Calculated results with some random noise added

Task: estimate the approximate HSE06 result for the B_Si-Ga_Si complex in 4H-SiC.
Answer: fixed-charge binding energy (q = -2) -0.05 eV

Task: estimate the approximate HSE06 result for a nearest-neighbor pair of a Co_i interstitial and Zn on the Si site in silicon.
Answer: binding energy of the complex formed via Zn_Si(0) + Co_i(+1) → Zn_Si–Co_i(+1) 1.31 eV

Q: What does approximate HSE06 give for one Hf atom in place of a host Al atom in the first coordination shell of a vacancy on the O sublattice in α-Al2O3?
A: The binding energy (attraction positive) for Hf_Al(-1) + v_O(-1) → Hf_Al–v_O(-2) is 3.16 eV.

Q: What does approximate HSE06 give for a nearest-neighbor pair of an extra, interstitial F atom and Sc at a Zr site in monoclinic ZrO2 (remark: Sc_Zr–F_i(0) can rearrange into a lower defect; the host may rearrange around Sc_Zr–F_i(0); Sc_Zr–F_i can rearrange into a lower defect; the host may rearrange around F_i(0); F_i can rearrange into a lower defect)?
A: The charge-conserving binding energy for Sc_Zr(0) + F_i(0) → Sc_Zr–F_i(0) is 0.91 eV.

Task: estimate the approximate HSE06 result for the N_O-Sn_Ga complex in beta-Ga2O3.
Answer: charge-conserving binding energy for N_O(0) + Sn_Ga(+1) → N_O–Sn_Ga(+1) 0.22 eV

Q: What does approximate HSE06 give for a nearest-neighbor pair of substitutional magnesium on the silicon sublattice and arsenic substituting for silicon in α-quartz SiO2 (remark: the host may rearrange around As_Si–Mg_Si(+1); the host may rearrange around Mg_Si(0))?
A: The binding energy (positive if they attract) (As_Si(+1) + Mg_Si(0) → As_Si–Mg_Si(+1)) is 0.8 eV.

Q: What does approximate HSE06 give for the 1NN complex of a single F atom replacing O with Sr on the Hf sublattice in HfZrO4 (Pc) (an ordered alloy)?
A: The binding energy (attraction positive) for F_O(-1) + Sr_Hf(-2) → F_O–Sr_Hf(-3) is 0.37 eV.

Q: What does approximate HSE06 give for a Be vacancy paired with a H interstitial in wurtzite BeO (P63mc)?
A: The binding energy, neutral complex from neutral partners is 7.8 eV.

Q: What does approximate HSE06 give for the Cu_Zn-Li_i pair in zincite (ZnO)?
A: The charge-conserving binding energy for Cu_Zn(0) + Li_i(+1) + e⁻ → Cu_Zn–Li_i(0) is 1.09 eV.

Q: What does approximate HSE06 give for Ba occupying one Hf site adjacent to a single Ca atom replacing Hf in monoclinic HfO2 (remark: the host may rearrange around Ba_Hf–Ca_Hf(0); the host may rearrange around Ba_Hf(0); the host may rearrange around Ca_Hf(0))?
A: The binding energy (positive if they attract) (between neutral defects) is 2.04 eV.

Task: estimate the approximate HSE06 result for the nearest-neighbour pair of substitutional S on the C site and substitutional S on the C site in diamond.
Answer: charge-conserving binding energy for S_C(+1) + S_C(+1) → S_C–S_C(+2) 0.22 eV

Task: estimate the approximate HSE06 result for C on N's site next to Si on Al's site in wurtzite AlN (P63mc).
Answer: binding energy when E_F lies at the conduction band's bottom 0.78 eV